# Surrogate-model predictions for materials that may not exist (not calculations)

B–Ba–O glass (29.8 at.% B, 12.8 at.% Ba and 57.4 at.% O) by ML-r²SCAN+rVV10 (remark: a learned potential made the glass) → mass density (ρ) 3.65 g/cm³
LaAs3 glass by ML-r²SCAN+rVV10 (remark: a learned potential made the glass) → mass density (ρ) 5.66 g/cm³
ZrTaWN glass (atomic ratio Zr:Ta:W:N = 54:17:11:18) by ML-r²SCAN (remark: a learned potential made the glass) → mass density (ρ) 9.33 g/cm³
amorphous In96P4 oxide by ML-r²SCAN+rVV10 (remark: a learned potential made the glass) → mass density (ρ) 6.72 g/cm³
WSbTe glass (atomic ratio W:Sb:Te = 15:19:66) by ML-r²SCAN+rVV10 (remark: a learned potential made the glass) → mass density (ρ) 6.32 g/cm³
amorphous Ni44Au38Ge18 by ML-r²SCAN (remark: a learned potential made the glass) → mass density (ρ) 12.88 g/cm³
glassy CoTiGe (atomic ratio Co:Ti:Ge = 50:28:22) by ML-r²SCAN (remark: a learned potential made the glass) → mass density (ρ) 7.32 g/cm³
Hf–Si–Sc–O glass (21.1 at.% Hf, 8.8 at.% Si, 4.1 at.% Sc and 66 at.% O) by ML-r²SCAN+rVV10 (remark: a learned potential made the glass) → mass density (ρ) 6.97 g/cm³